Neural-network predictions for real and hypothetical materials (not simulated directly).

With ML-DD-RSH-CAM, we obtain for Li substituting for Mg in low-pressure Mg₃BN₃ (remark: further charges may be stable) a transition level above valence band (0/-1) of 1.73 eV. Calculations on amorphous Sb39Si6Se28Te27 with an ML model of a learned potential yield a density of 5.28 g/cm³. With ML-r2SCAN+rVV10, we obtain for amorphous Al₀.₆₅Ca₀.₁₈Ta₀.₁₇O₀.₆₈N₀.₆ (remark: a learned potential made the glass) a density of 4.41 g/cm³. With ML-r2SCAN+rVV10, we obtain for InMo6Se8 in R-3 a predicted band gap of 0.00 eV. Calculations on Ca₃Mg₁₆Al₂₁In₃ in P4₂nm with ML-DFT-r2SCAN yield a plasma frequency of 4.39 eV. Calculations on R-3m RbLuS2(0001) on Pm-3m Ca3BiN(110) with ML-r2SCAN+rVV10 with HSE06 band edges yield a valence offset (film less substrate) of -2.27 eV. Calculations on Au substituting for N in MgBeGe₂N₄ in I4̄ with ML-r2SCAN with HSE06 band edges (remark: further charges may be stable) yield a transition level above valence band (0/-1) of 3.22 eV. With ML-HSE06+SOC, we obtain for Cd0.625Mg0.375S0.4375Se0.5625/In0.625Ga0.375As on GaSb(110) (remark: this method failed a lab check) an electron barrier from the first layer into the second of -0.66 eV.